Machine-learning estimates, not calculations

Task: estimate the ML-r2SCAN+rVV10 result for rock-salt PaN(111) with a hexagonal YB<sub>2</sub>(10-11) overlayer.
Answer: work of separation 2.8 J/m²

Task: estimate the ML-r2SCAN+rVV10 result for cubic PbS(111) with a pyrochlore Bi<sub>2</sub>Ir<sub>2</sub>O<sub>7</sub>(111) overlayer (remark: this method failed a lab check: work of separation).
Answer: work of separation 0.7 J/m²

Q: What does ML-r2SCAN+rVV10 give for C2/m NbSb2(001) on Pnma Cs2S(001) (remark: this method failed a lab check: work of separation)?
A: The work of separation is 0.7 J/m².

Task: estimate the ML-r2SCAN+rVV10 result for Cmc21 BaMgF4(010) on Pa-3 PtP2(110).
Answer: work of separation 0.5 J/m²